Surrogate-model predictions

[ML-estimated HSE] aluminum nitride, hydrogen–manganese defect pair (H_{i}–Mn_{Al}) (remark: shallow levels aren't counted): transition level above valence band (+1/0) = 1.53 eV
[ML-estimated HSE] zinc-blende ZnS [F-43m], Ca on Zn's site next to interstitial H (remark: shallow levels aren't counted): transition level above valence band (+1/-1) = 2.22 eV
[estimated HSE] monoclinic zirconium dioxide [P21/c, monoclinic], carbon–boron defect pair (C_{O}–B_{Zr}) (remark: shallow levels aren't counted): transition level above valence band (+5/+3) = 2.25 eV
[surrogate HSE] 2H-tungsten disulphide [P63/mmc, hexagonal], tellurium–silicon defect pair (Te_{S}–Si_{W}) (remark: shallow levels aren't counted): transition level above valence band (-1/-2) = 0.79 eV
[ML-predicted HSE] boron nitride [F-43m, cubic], germanium–silver defect pair (Ge_{B}–Ag_{B}) (remark: shallow levels aren't counted): transition level above valence band (0/-1) = 2.07 eV
[estimated HSE] aluminum arsenide, titanium–oxygen defect pair (Ti_{Al}–O_{As}) (remark: shallow levels aren't counted): transition level above valence band (0/-1) = 1.61 eV
[estimated HSE] wurtzite ZnO [P63mc], Zr on Zn's site next to interstitial N (remark: shallow levels aren't counted): transition level above valence band (+2/+1) = 0.43 eV
[ML-HSE] gallium(III) nitride, vanadium in an interstitial position paired with aluminum substituting for gallium (remark: shallow levels aren't counted): transition level above valence band (+1/0) = 2.91 eV
[ML-HSE] HZO [Pc, monoclinic], titanium–nitrogen defect pair (Ti_{Zr}–N_{O}), alloy in an ordered configuration (remark: shallow levels aren't counted): transition level above valence band (-1/-2) = 4.2 eV
[ML-estimated HSE] Si2N2O [Cmc21], Al on Si's site next to In on Si's site (remark: shallow levels aren't counted): transition level above valence band (+1/0) = 0.17 eV
[estimated HSE] CuAu-type InGaAs2, lithium–gallium defect pair (Li_{In}–Ga_{As}), alloy in an ordered configuration (remark: shallow levels aren't counted): transition level above valence band (+2/+1) = 0 eV
[estimated HSE] wurtzite BeO [P63mc], Y on Be's site next to interstitial F (remark: shallow levels aren't counted): transition level above valence band (-2/-4) = 9.37 eV
[estimated HSE] alpha-quartz silicon dioxide, vacancy–copper defect pair (V_{O}–Cu_{Si}) (remark: shallow levels aren't counted): transition level above valence band (-1/-2) = 5.23 eV
[surrogate HSE] silicon, vanadium in an interstitial position paired with substitutional palladium (remark: shallow levels aren't counted): transition level above valence band (+1/0) = 0.64 eV
[surrogate HSE] indium(III) phosphide, vacancy–arsenic defect pair (V_{In}–As_{In}) (remark: shallow levels aren't counted): transition level above valence band (0/-1) = 0.55 eV
[ML-HSE] 4H-silicon carbide, nitrogen–cobalt defect pair (N_{Si}–Co_{C}) (remark: shallow levels aren't counted): transition level above valence band (0/-1) = 2.47 eV